Estimated by a model fitted to DFT

[ML-hybrid DFT (HSE06)] β-gallium oxide (C2/m, #12), chlorine–iodine defect pair (Cl_i–I_O): E_bind (I_O^{1+} + Cl_i^{1+} → (I_O–Cl_i)^{2+}, positive if bound) = -0.18 eV
[estimated hybrid DFT (HSE06)] monoclinic hafnium oxide, molybdenum–magnesium defect pair (Mo_Hf–Mg_Hf): E_bind (Mg_Hf^{2-} + Mo_Hf^{1+} → (Mg_Hf–Mo_Hf)^{1-}, positive if bound) = 0.65 eV
[estimated hybrid DFT (HSE06)] theta-Al2O3 (C2/m), Hf on Al's site next to Ta on Al's site: E_bind (Hf_Al^{0} + Ta_Al^{0} → (Hf_Al–Ta_Al)^{0}, positive if bound) = 1.14 eV
[ML-hybrid DFT (HSE06)] 4H-silicon carbide, vacancy–arsenic defect pair (Vac_C–As_C): E_bind (As_C^{1+} + Vac_C^{1+} → (As_C–Vac_C)^{2+}, positive if bound) = 0.38 eV